Machine-learning estimates, not calculations

Formula, Theory, Remark, Interfacial work of separation [J/m2]
P6₃/mmc Mg(101̄1) on Fm3̄m ZrN(100), surrogate r2SCAN+rVV10, -, 1.45
P4/mmm TiAl(110) on Fm3̄m Ni(100), surrogate r2SCAN+rVV10, -, 4.93
P42/mnm CoGa3(111) on P63/mmc BN(0001), surrogate r2SCAN+rVV10, this method failed a lab check: work of separation, 0.35
I4/mcm CuAl2(211) on Fm-3m Pt(111), surrogate r2SCAN+rVV10, -, 4.58
Pnnm NiSb₂(101) on I4/m Ti₄O₅(100), surrogate r2SCAN+rVV10, -, 1.67
Pm3̄m CuAu₃(110) on Fm3̄m Li₃Sb(110), surrogate r2SCAN+rVV10, this method failed a lab check: work of separation, 1.76
Pm3̄m ScPd₃(111) on P4₂/mnm SnO₂(101), surrogate r2SCAN+rVV10, this method failed a lab check: work of separation, 2.46
Imm2 Cu₂SnTe₃(010) on P6₃/mmc Hf(0001), surrogate r2SCAN+rVV10, -, 2.47
P63/mcm Hf5Si3(10-10) on Ia-3 La2O3(110), surrogate r2SCAN+rVV10, this method failed a lab check: work of separation, 2.16
Fm3̄m KCl(100) on P3̄1m CdAs₂O₆(101̄0), surrogate r2SCAN+rVV10, -, 0.41
P6₃/mmc Pt₂Si₃(0001) on Fm3̄m Li₂O(111), surrogate r2SCAN+rVV10, this method failed a lab check: work of separation, 1.26
Pm3̄m Ni₃Si(110) on I4/mmm In(101), surrogate r2SCAN+rVV10, -, 3.14
I4/mmm MoSi2(101) on Fm-3m HfN(100), surrogate r2SCAN+rVV10, -, 2.47
P6₃/mmc Tc(101̄0) on P6/mmm CoSn(0001), surrogate r2SCAN+rVV10, -, 5
Pmc21 AlGaN2(010) [wurtzite (10-10)] on Fm-3m Na2S(110), surrogate r2SCAN+rVV10, -, 0.88
Fm3̄m TaN(100) on I4₁/a HfGeO₄(001), surrogate r2SCAN+rVV10, this method failed a lab check: work of separation, 1.79
P-3m1 SnSe2(0001) on Fm-3m Li2O(111), surrogate r2SCAN+rVV10, -, 0.32
P6̄m2 TaN(101̄1) on Fd3̄m Si(111), surrogate r2SCAN+rVV10, this method failed a lab check: work of separation, 3.31
Immm Na₂PtO₂(001) on R3̄m BaNiF₆(112̄0), surrogate r2SCAN+rVV10, -, 1.69
P2₁/m TaSe₃(001) on R3̄m RbHoS₂(0001), surrogate r2SCAN+rVV10, this method failed a lab check: work of separation, 0.3
R32 Ni₃Se₂(101̄1) on Pnma BiF₃(010), surrogate r2SCAN+rVV10, this method failed a lab check: work of separation, 0.45
P6/mmm VB₂(101̄1) on Pnma P₂O₅(100), surrogate r2SCAN+rVV10, this method failed a lab check: work of separation, 0.4
P6₃/mmc Os(0001) on Pmn2₁ Ag₃PS₄(100), surrogate r2SCAN+rVV10, this method failed a lab check: work of separation, 1.88
Im3̄m V(110) on Fd3̄m Bi₂Ir₂O₇(110), surrogate r2SCAN+rVV10, -, 5.55
Pa-3 PdAs2(110) on Fm-3m Al(110), surrogate r2SCAN+rVV10, -, 1.92
Rh(111)/C49-structured HfSi₂(101) stack, surrogate r2SCAN+rVV10, "this method has passed no lab check, and failed one on pairs that react", 4.59
Fm-3m Na2O(111) on Pnma SrCaGe(100), surrogate r2SCAN+rVV10, -, 0.77
Pm3̄m MgPd(110) on C2 Ni₅Ge₃(100), surrogate r2SCAN+rVV10, -, 2.75
P6/mmm BaAg₅(0001) on Fd3̄m ZnFe₂O₄(111), surrogate r2SCAN+rVV10, this method failed a lab check: work of separation, 1.8
Cr(110) on YF3(010) (β-YF3 structure), surrogate r2SCAN+rVV10, this method failed a lab check: a work of adhesion's change between two substrates, 0.77
Cr(110)/calcite-structured MgCO₃(101̄4) stack, surrogate r2SCAN+rVV10, this method failed a lab check: a work of adhesion's change between two substrates, 0.71
La(111)/zircon-structured HfSiO₄(100) stack, surrogate r2SCAN+rVV10, this method failed a lab check: a work of adhesion's change between two substrates, 1.45